Estimates, from a fitted model

For each compound: ML-estimated mean atomic volume [Å³]; ML-estimated melting point T_m [K]; ML-estimated enthalpy of formation [eV/atom]; ML-estimated bulk modulus B [GPa]; ML-estimated Debye θ [kelvins]
KSrAlF6 is 14.6 1200 -3.9 49.5 371
Ga17Sn2Rh3S20 is 21 1300 -0.9 60 299
KLuRe2O8 is 15.7 1200 -2.3 38.6 234
TiHg7P4Br6 is 26 690 -0.51 29.3 143
Zr6AsH5S2N2 is 12.6 1800 -1.3 126 471
LiP3H2O9 is 11.2 710 -2.2 33.0 447
RbB0.8Dy0.2O2 is 16.1 1300 -2.6 44.8 298
La3Mg2Ag3Se8 is 25 1400 -1.5 54 221
Rb10ZnSi3P8 is 31 1000 -0.59 22.2 189
Ba3Y2(PS4)4 is 25 1300 -1.4 32.9 252
Tb4CoGa13 is 18.4 1300 -0.54 85 329
Cs2ScP4H3O14 is 14.2 1000 -2.5 30.5 347
As2C12V2F21 is 13.8 440 -1.5 10.7 209
NaH3C3S3IO3 is 16.4 470 -0.60 11.8 209
GdGa5 is 19.4 1000 -0.40 70 288
Si6B4O (P21/c) is 12.3 1600 -0.40 154 823
NaMg(CO3)(OH) is 10.0 1100 -2.1 55 519
BaAgTeF is 25 1300 -2.1 46.4 197
CsZnSiF6 is 15.6 760 -3.2 27.7 247
Sr2Er2FeMoS9 is 22 1400 -1.7 54 266
Ce6Si17Pd6 is 18.2 1500 -0.76 108 349
RbSm2Li3O5 is 13.6 1600 -2.8 82 404
K2CaH8S2O12 is 11.6 710 -1.7 28.6 340
Sr2Ba(BO3)2 is 14.1 1600 -3.1 70 316
KLaNiWO6 is 12.6 1900 -2.5 128 406
Mg1.8Hg0.2S3 is 20 1200 -1.2 58 353
K2Ga2B2S7 is 24 860 -1.0 21.7 245
PtAg5 is 16.6 1300 -0.02 132 242
Er2Co3Cu9P7 is 13.4 1400 -0.56 133 352
CeB2Os is 13.2 2100 -0.62 195 345
ordered Cs0.25Na1.75S is 25 1200 -1.3 27.4 300
Sr2NdGa3O8 is 14.5 1900 -2.9 101 405